The numbers that follow are not calculations or measurements: all are machine-learned estimates of what the specified method would give. Some random noise has been added.

Going by ML-estimated HSE06, the complex binding energy (sum of the two neutral formation energies minus that of the neutral pair) for a pair of adjacent defects in ZrO2 (P21/c) comprising C occupying one Zr site and Ge at a site normally held by Zr should be 0.54 eV.
The ML-estimated HSE06 number for the complex binding energy (sum of the two neutral formation energies minus that of the neutral pair) of one vanadium atom in an interstitial position adjacent to Ba substituting for Ti in anatase TiO2 is about 4.9 eV.
ML-estimated r2SCAN+rVV10 predicts the work of separation after relaxation for the TiN(001)/molybdenum disilicide-type MoSi2(001) interface with an amount of Al equivalent to 0.60 ML (remark: this method has passed no lab check, and failed one on pairs that react) to be about 1.3 J/m2.
According to ML-estimated HSE06, the pair binding energy (energy of the isolated neutral defects minus that of the neutral pair) for the Cr_B substitutional defect immediately neighbouring Sn on the B sublattice in cubic BN equals 0.2 eV.
The ML-estimated r2SCAN+rVV10 relaxed adhesion energy (work per area to split the interface, minimized over which surface keeps the impurity) for the CuZn(110)/Ni2Si(210) (Co2Si structure) interface with 12.1 Mn atoms per square nanometre (remark: this method has passed no lab check, and failed one on pairs that react) is 3.35 J/m².
For an interface between Pt3Si and Ge(001) containing one Zn atom in place of a host Ge atom (remark: an idealized interface), ML-estimated r2SCAN gives the segregation energy (energy change on moving the dopant from inside the semiconductor to its most stable interface site) as -1.0 eV.
When C occupying one Si site placed at the AuGa-on-SiGe(110) interface (remark: an idealized interface) is treated with ML-estimated r2SCAN, the segregation energy per atom (most stable interface position minus a position inside the semiconductor) is -0.7 eV.
The ML-estimated HSE06 result for the neutral complex binding energy of the Al interstitial immediately neighbouring one La atom in place of a host Si atom in silicon is 2.9 eV.
Result for Cr3Si on Si(110) with one Ga atom in place of a host Si atom at the interface (remark: an idealized interface), ML-estimated r2SCAN level, best-site segregation energy: -0.6 eV.
Method: ML-estimated r2SCAN+rVV10; property: relaxed separation energy per unit area; structure: the Cr(110)/PbWO4(101) (scheelite structure) boundary decorated with a sheet density of 5.6e14 Cr atoms per cm² (remark: this method failed a lab check: a work of adhesion's change between two substrates); value: about 1.8 J/m2.
Question: For a defect pair in monolayer WS2 with an added Mn atom on top of the layer next to substitutional Cd on the W site, what is the complex binding energy (sum of the two neutral formation energies minus that of the neutral pair) in ML-estimated HSE06? Answer: 2.65 eV.
For an interface between HfSi and Ge(110) containing substitutional Se (remark: an idealized interface), the segregation energy per atom (most stable interface position minus a position inside the semiconductor) at the ML-estimated r2SCAN level of theory is -2.9 eV.
Method: ML-estimated r2SCAN; property: relaxed work of separation (impurity left on the energetically preferred surface); structure: the Mo(110)/A-type sesquioxide-type La2O3(0001) junction incorporating 6.5e14 O atoms per square centimetre (remark: not checked against measurements); value: 1.5 J/m².
ML-estimated r2SCAN puts the segregation energy per dopant atom for an interstitial C atom in the interfacial region of Er/Si(110) (remark: an idealized interface) at -2.4 eV.
ML-estimated HSE06 puts the attachment energy (one extra neutral interstitial joining a neutral cluster, positive if bound) for silicon containing the Co interstitial attached to a vacancy with four Ga on neighbouring lattice sites at 1.8 eV.
Evaluating the complex binding energy (sum of the two neutral formation energies minus that of the neutral pair) for the first-neighbour pair formed by a single S interstitial and B occupying one Ge site in SiGe (F-43m) with ML-estimated HSE06 gives about 0.87 eV.
The value we adopt for the ML-estimated HSE06 pairing energy (isolated neutral defects minus neutral pair, positive if bound) of the H interstitial with one Ni atom in place of a host Ge atom as its nearest neighbour in quartz-type GeO2 is about 4.3 eV.
